Properties predicted by machine learning for known or invented materials (not calculations).

We ran ML-DFT (r2SCAN) on Va(O)[0] in Ga1 Mo1 O6 Sc1 [P42nm] (oxygen chemical potential at its upper limit) and found that its defect formation energy is 3.72 eV. When the InGaAs (50% In)/InAs heterojunction, pseudomorphic on InP(001) is calculated with ML-HSE06 with spin–orbit coupling (remark: this method failed a lab check), the CBO (InAs − In0.5Ga0.5As) is -0.19 eV. When amorphous Nb18.4Ti8.9Ba4.4O68.3 is calculated with ML-r²SCAN with HSE06's shift (remark: a learned potential made the glass; this method failed a lab check), the predicted Tauc optical gap is 4.20 eV. When O1 Pa1 Rb1 Te2 [P21/m] is calculated with ML-r²SCAN+rVV10, the hole effective mass mp* is 1.65 m_e. We ran ML-DFT (r2SCAN) on C6 Cs3 Mo6 N6 Na1 S8 [Pmna] and found that its effective mass of electrons is 6.7 m_e. When a LaSn3/GaAs (110) Schottky junction is calculated with ML-r²SCAN with HSE06 band edges (remark: this method failed a lab check), the ΦBn is 0.68 eV. When the (110) surface plane of F14 Hf2 Sr3 [P-1] (from the bulk band edges) is calculated with ML-hybrid DFT (HSE06), the ionisation energy is 10.07 eV. When amorphous Bi33.7Y8.5Ba2.7O33N22 is calculated with ML-r²SCAN with HSE06's shift (remark: a learned potential made the glass; this method failed a lab check), the predicted Tauc optical gap is 2.25 eV. When TiS on 6H-SiC(000-1) is calculated with ML-DFT (r2SCAN), the interface energy per unit area is 1.47 J/m2. We ran ML-DFT (r2SCAN) on amorphous Si37Al28Ta21Sc14 oxide (remark: a learned potential made the glass) and found that its total dielectric constant (electronic + ionic) is 8.5. We ran ML-hybrid DFT (HSE06) on Ca7 Mg1 O16 Zn8 [P1] and found that its predicted band gap is 3.59 eV. When P63/mmc Ti3Al (10-10) on top of Im-3m Cr (100) is calculated with ML-r²SCAN+rVV10 (remark: this method failed a lab check), the work of separation W_sep is 3.76 J/m2. When BaZr3Mo3N6O7 [Cmc21] is calculated with ML-DFT (r2SCAN), the shear modulus is 41.7 GPa. When Fe1 La8 Pd2 Zn3 Zr1 [Cm] is calculated with ML-DFT (r2SCAN), the shear modulus is 13.8 GPa. We ran ML-r²SCAN with HSE06 band edges on a Ru/3C-SiC (110) Schottky junction (remark: this method failed a lab check) and found that its ΦBn is 0.66 eV. When Be12 Ta1 [I4/mmm] is calculated with ML-DFT (r2SCAN), the ħω_p is 4.83 eV. We ran ML-DFT (r2SCAN) on K2IrH7 [C2/c] and found that its bulk elastic modulus is 18.8 GPa. We ran ML-HSE06 with spin–orbit coupling on the Si/Si0.71875Ge0.15625Sn0.125 heterojunction, pseudomorphic on Si0.25Ge0.75(001) (remark: this method failed a lab check) and found that its CBO (Si0.71875Ge0.15625Sn0.125 − Si) is 0.41 eV. We ran ML-RPBE on the (150) surface plane of Ca1 La1 Zn3 [Cmcm] and found that its CO adsorption energy (RPBE) is -1.02 eV. We ran ML-r²SCAN+U, with HSE06's ε∞ on Mn1 Ni1 O16 Sr4 Ti9 [P21/m] and found that its low-frequency dielectric constant is 22.1. When Nb on V's site in V2S3(SeS3)2 [P21/c] (in the growth that favours it most) is calculated with ML-r²SCAN+rVV10 with HSE06 band edges (remark: further charges may be stable), the formation energy with the Fermi level at midgap is 0.57 eV. When the (010) surface plane of H1 O2 P1 Y2 [Cmcm] is calculated with ML-DFT (r2SCAN), the ionisation energy is 3.57 eV. When V2GeSiAs2 [P4/nmm] is calculated with ML-DFT (r2SCAN), the heat of formation is -0.37 eV per atom. We ran ML-HSE06 with spin–orbit coupling on MgS0.375Se0.625/In0.875Ga0.125P on In0.25Al0.75Sb(001) (remark: this method failed a lab check) and found that its CBO (In0.875Ga0.125P − MgS0.375Se0.625) is -0.93 eV.